Neural-network predictions for real and hypothetical materials (not simulated directly):

| Crystal | Space group | System | Method | Remark | Result |
|---|---|---|---|---|---|
| Eu3Au2 | R-3, #148 | - | ML-r2SCAN | - | predicted band gap 0.00 eV |
| cubic LaSb (100) contact on cubic CdS (100) | - | - | ML-r²SCAN+rVV10 with HSE06 band edges | this method failed a lab check | n-type Schottky barrier 0.47 eV |
| NiCa3Ge4O12 | P4/mmm, #123 | - | ML-r²SCANh | without LO-TO splitting | top zone-centre optical mode 836 cm-1 |
| W3BS8(010) surface | Pmc21, #26 | - | ML-r²SCAN+rVV10 | - | surface energy σ 0.16 J m-2 |
| amorphous Si18Sb8Se51Te23 | - | - | ML-HSE06 | a learned potential made the glass | predicted band gap excluding tail states 2.01 eV |
| non-crystalline AlLaNbOx (Al:La:Nb = 45:34:21) | - | - | ML-r²SCAN+rVV10 | a learned potential made the glass | elastic modulus 96 GPa |
| Ba4Sr2Ca3O9 | Fddd, #70 | at 300 K | ML-r2SCAN | - | lattice thermal conductivity κl in the absence of isotopic disorder 1.96 W/mK |
| La3Pd4Au11 | P-62m | (10-10) surface | ML-r2SCAN | - | surface energy σ 1.00 J m-2 |
| Yb7InSi3Ni4Ge9 | P-6m2, #187 | - | ML-r2SCAN | - | predicted band gap 0.00 eV |
| TaB | P21/m | (001) surface | ML-r2SCAN | - | WF 3.86 eV |
| InTaO4 (indium tantalate) | P2/c, #13 | (001) slab, from the bulk band edges | ML-HSE06 | - | VBM depth below vacuum 8.25 eV |
| amorphous Zr42Hf42Al16 oxide | - | - | ML-r²SCAN with HSE06's shift | a learned potential made the glass; this method failed a lab check | predicted optical band gap Eg from the Tauc plot 5.28 eV |
| rhombohedral B6As (10-11) deposited on trigonal La2O3 (0001) | - | - | ML-r²SCAN+rVV10 with HSE06 band edges | - | VBM of the film relative to the substrate 1.48 eV |
| CaPtS3 | Pnma, #62 | - | ML-r2SCAN | - | predicted band gap 0.81 eV |
| single-layer MoSSe (S side down)/In (001) | - | - | ML-r²SCAN+rVV10 | - | unrelaxed work of separation W_sep 0.45 J m-2 |
| BiVTeO6 | P21212, #18 | - | ML-r2SCAN | - | static dielectric constant κ 32.1 |
| YbSe2(0001) surface | P-3m1, #164 | - | ML-r2SCAN | - | E_ads(H) from r2SCAN -0.25 eV |
| Ti4Fe3 | R-3m | (10-14) surface | ML-r2SCAN | - | surface energy σ 2.23 J m-2 |
| C2HCuN4O2 | Cm, #8 | - | ML-r²SCAN+rVV10 | - | electron effective mass m* 7.3 mₑ |
| K2MgRh2Se8·2H2O | C2/c, #15 | - | ML-r2SCAN | - | electron effective mass m* 0.65 mₑ |
| Ga0.8125In0.1875P/AlP grown on Al0.9375Ga0.0625P(001) | - | - | ML-HSE06+SOC | this method failed a lab check | CBM of the second layer relative to the first layer -0.56 eV |
| Mg4Ni5Sn3O16 | R3 | - | ML-r2SCAN | - | effective mass of a hole (m*h) 7.1 mₑ |
| Ba2Sr8V7ZnAu | Pmmm, #47 | - | ML-r2SCAN | - | shear modulus 12.3 GPa |
| AgSbS2 (silver antimony sulfide) | C2/c, #15 | (100) slab | ML-r2SCAN | - | VBM depth below vacuum 5.32 eV |